Estimated by a model fitted to DFT

[ML-estimated hybrid DFT (HSE06)] beta-Si3N4 in P63/m, As on N's site next to As on N's site: association energy (positive if bound) for As_N^-1 + As_N^-1 -> (As_N-As_N)^-2 = 0.71 eV
[ML-predicted hybrid DFT (HSE06)] monoclinic ZrO2, (Ni_i–Ti_Zr) defect complex: association energy (positive if bound) for Ti_Zr^0 + Ni_i^+3 -> (Ti_Zr-Ni_i)^+3 = 0.43 eV
[surrogate hybrid DFT (HSE06)] alpha-quartz SiO2, interstitial vanadium atom next to an interstitial H atom: association energy (positive if bound) for H_i^-1 + vanadium_i^+1 -> (H_i-vanadium_i)^0 = 2.47 eV
[ML-estimated hybrid DFT (HSE06)] tetragonal rutile SnO2, (Ta_Sn–S_O) defect complex: association energy (positive if bound) for S_O^+6 + Ta_Sn^+1 -> (S_O-Ta_Sn)^+7 = -1.1 eV
[ML-predicted hybrid DFT (HSE06)] ZnGaInO4 in P2/m, (Zr_In–Ti_Zn) defect complex, an ordered alloy: association energy (positive if bound) for Ti_Zn^+2 + Zr_In^+1 -> (Ti_Zn-Zr_In)^+3 = -0.41 eV
[ML-estimated hybrid DFT (HSE06)] monoclinic HfO2 in P21/c, (N_O–N_O) defect complex: association energy (positive if bound) for N_O^+1 + N_O^+2 -> (N_O-N_O)^+3 = 3.45 eV
[ML-estimated hybrid DFT (HSE06)] diamond cubic Si in Fd-3m, Ag on Si's site next to interstitial Co: association energy (positive if bound) for p-type limit, E_F = E_v = 0.54 eV
[ML-hybrid DFT (HSE06)] diamond (C), (N_i–C_i) defect complex: association energy (positive if bound) for p-type limit, E_F = E_v = 3.96 eV
[surrogate hybrid DFT (HSE06)] zinc-blende InP in F-43m, Ga on In's site next to Ga on P's site: association energy (positive if bound) for neutral pair from neutral constituents = 0.43 eV
[surrogate hybrid DFT (HSE06)] 4H-SiC in P63mc, Ni on C's site next to Si on C's site: association energy (positive if bound) for Ni_C^0 + Si_C^0 -> (Ni_C-Si_C)^0 = 0.47 eV
[ML-hybrid DFT (HSE06)] wurtzite AlN in P63mc, (O_N–Lu_Al) defect complex: association energy (positive if bound) for Lu_Al^0 + O_N^+1 -> (Lu_Al-O_N)^+1 = 0.47 eV
[surrogate hybrid DFT (HSE06)] α-Al2O3 in R-3c, (Si_O–N_O) defect complex: association energy (positive if bound) for N_O^-1 + Si_O^+2 -> (N_O-Si_O)^+1 = 3.05 eV